## SrCaO2 (Pnma), Ca on Sr's site
ML-r²SCAN with HSE06 band edges results
remark: further charges may be stable
donor level (0/1+) above Ev: 0.53 eV

## PdCoO2 (0001) (R-3m) contact to La4Ti3O12 (01-12) (R-3)
ML-r²SCAN+rVV10 with HSE06 band edges results
remark: this method failed a lab check
n-SBH: 1.55 eV

## monoclinic GeOS (C2)
ML-r²SCAN+rVV10 results
E_form: -1.03 eV/atom

## amorphous Sr67Ge26Ta7 oxide
ML-r2SCAN meta-GGA results
remark: a learned potential made the glass
εs: 12.5

## hexagonal Cu4Se3(10-10) (P6_3/m)
ML-r2SCAN meta-GGA results
surface energy: 0.28 J/m²

## monoclinic AgO2F·H2O (Pc)
ML-r²SCAN+D4 results
estimated band gap: 0.91 eV

## hexagonal Sc5Pr(10-10) (P6/mmm)
ML-r2SCAN meta-GGA results
r²SCAN ΔE_ads(F): -3.39 eV

## Ti2AlN (0001) (P6_3/mmc)/TcP3 (100) (Pnma) interface
ML-r²SCAN+rVV10 results
remark: this method failed a lab check
ideal work of separation (W_sep): 4.56 J/m²

## TaC (100) (Fm-3m)/AlInAs2 (100) (P-4m2) [zincblende (110)] interface
ML-r²SCAN+rVV10 results
remark: this method failed a lab check
ideal work of separation (W_sep): 0.99 J/m²

## Ir (110)/monolayer SnSe2 contact
ML-r²SCAN+rVV10 results
work per unit area to rigidly separate the interface: 4.90 J/m²

## Cs3PuSe8 (I-42m)
ML-r²SCAN+rVV10 results
valence-band hole effective mass: 3.4 mₑ

## amorphous Hf0.54Ti0.23Sr0.23O1.77
ML-r²SCAN+rVV10 results
remark: a learned potential made the glass
modulus of elasticity in tension: 109 GPa

## amorphous SiO2/HfO2 stack with an oxide layer whose cations are 75% lutetium and 25% scandium
ML-r2SCAN meta-GGA results
remark: a learned potential made the glass; this method failed a lab check; the HfO2 is largely crystalline
threshold voltage shift ΔVth: -0.216 V

## amorphous Hf0.47Zr0.39Te0.1Si0.04O2
ML-r²SCAN+rVV10 results
remark: a learned potential made the glass
mass density: 7.18 g/cm^3

## amorphous Ge19As9Se46S26
ML-HSE06 hybrid DFT results
remark: a learned potential made the glass
estimated bandgap energy with band tails omitted: 2.60 eV

## Ag (100)/monolayer ZrS2 contact
ML-r²SCAN+rVV10 with HSE06 band edges results
remark: this method failed a lab check
n-SBH: 0.31 eV

## bilayer AgInAs2Se6
ML-r²SCAN+rVV10 results
remark: this method failed a lab check
work of adhesion (Wad): 0.281 J/m²

## monoclinic Sn2Zn2SbAs3(001) (C2), from the bulk band edges
ML-HSE06 hybrid DFT results
ionisation energy: 4.62 eV

## monoclinic Zn2MgS3 (Cc)
ML-r2SCAN meta-GGA results
isotropic average of the lattice thermal conductivity tensor at room temperature without isotopic disorder (phonon Boltzmann equation, r2SCAN meta-GGA): 15.5 W m-1 K-1

## In0.125Ga0.875As0.9375P0.0625/Ga0.5In0.5P heterojunction (substrate: In0.0625Al0.9375As(001))
ML-HSE06 with spin–orbit coupling results
remark: this method failed a lab check
valence band offset of In0.125Ga0.875As0.9375P0.0625 with respect to In0.5Ga0.5P: 0.44 eV

## monoclinic Sn2Zr3S8 (C2/m), substitutional Br impurity at the S site (Br_S)
ML-HSE06 hybrid DFT results
remark: further charges may be stable
acceptor level (1−/0) above Ev: 1.38 eV

## H22C18BrNO5 (P21)
ML-r²SCAN+rVV10 results
E_form: -0.22 eV/atom

## monoclinic Be13B6 (C2/m)
ML-r2SCAN meta-GGA results
estimated band gap: 0.00 eV

## ReSi on AlGaN2(10-10)
ML-r²SCAN with HSE06 band edges results
remark: this method failed a lab check
n-SBH: 1.43 eV